Machine-learning estimates, not calculations

At the surrogate r2SCAN+rVV10 level, BaI2(100) with a TiN(100) overlayer (remark: this method failed a lab check: work of separation) shows a work of separation of 0.37 J/m^2.
At the surrogate r2SCAN+rVV10 level, c-BN(110) with a Ni3P(110) overlayer (remark: this method failed a lab check: work of separation) shows a work of separation of 1.08 J/m^2.
At the surrogate r2SCAN+rVV10 level, AlN(10-10) with a RbBr(100) overlayer shows a work of separation of 0.82 J/m^2.
At the surrogate r2SCAN+rVV10 level, Pnma NiSi(001) on Pmn21 WTe2(001) shows a work of separation of 0.72 J/m^2.
At the surrogate r2SCAN+rVV10 level, Pnma LaYO3(001) on P4/nmm SrHCl(001) shows a work of separation of 0.39 J/m^2.
At the surrogate r2SCAN+rVV10 level, KLaO2(0001) with a PtS(110) overlayer shows a work of separation of 0.62 J/m^2.
At the surrogate r2SCAN+rVV10 level, Fm-3m Cu(110) on Fm-3m Li3Sb(100) (remark: this method failed a lab check: work of separation) shows a work of separation of 1.67 J/m^2.
According to surrogate r2SCAN+rVV10, OsP2(101) with a Ni3Se2(10-11) overlayer (remark: this method failed a lab check: work of separation) has a work of separation of 2.16 J/m^2.
According to surrogate r2SCAN+rVV10, Ti2O(0001) with a Sn(100) overlayer has a work of separation of 2.95 J/m^2.
According to surrogate r2SCAN+rVV10, TiS2(0001) with a SrZnO2(001) overlayer has a work of separation of 0.61 J/m^2.
At the surrogate r2SCAN+rVV10 level, P63/mcm Hf5Si3(0001) on Fm-3m SrF2(111) (remark: this method failed a lab check: work of separation) shows a work of separation of 1.02 J/m^2.
According to surrogate r2SCAN+rVV10, Sr2NI(10-14) with a Mo2GaC(0001) overlayer (remark: this method failed a lab check: work of separation) has a work of separation of 1.41 J/m^2.
At the surrogate r2SCAN+rVV10 level, P42/mnm V8N(100) on P6/mmm LaGa2(10-12) shows a work of separation of 3.3 J/m^2.
According to surrogate r2SCAN+rVV10, KBr(110) with an AlP(110) overlayer has a work of separation of 0.37 J/m^2.
According to surrogate r2SCAN+rVV10, Al(111) with a Pd4S(001) overlayer has a work of separation of 4.16 J/m^2.
At the surrogate r2SCAN+rVV10 level, ScTaO4(010) with a BeS(110) overlayer shows a work of separation of 0.56 J/m^2.
At the surrogate r2SCAN+rVV10 level, TiGe2(010) with a CoB(001) overlayer shows a work of separation of 3.33 J/m^2.
According to surrogate r2SCAN+rVV10, YOF(0001) with an Ir(111) overlayer (remark: this method failed a lab check: work of separation) has a work of separation of 0.5 J/m^2.
At the surrogate r2SCAN+rVV10 level, YGe(001) with a Lu(10-11) overlayer shows a work of separation of 2.14 J/m^2.
At the surrogate r2SCAN+rVV10 level, LaMg2(100) with a CoPt(001) overlayer shows a work of separation of 3.68 J/m^2.
According to surrogate r2SCAN+rVV10, Pd5B2(100) with a TiSi2(010) (Fddd) overlayer has a work of separation of 3.39 J/m^2.
At the surrogate r2SCAN+rVV10 level, SrMg(100) with a SrTl(110) overlayer shows a work of separation of 1.22 J/m^2.
At the surrogate r2SCAN+rVV10 level, Fm-3m ScB12(111) on Fd-3m C(111) (remark: this method failed a lab check: work of separation) shows a work of separation of 7.05 J/m^2.
At the surrogate r2SCAN+rVV10 level, Fm-3m SrS(100) on P-4m2 CdZnTe2(112) [zincblende (110)] shows a work of separation of 0.3 J/m^2.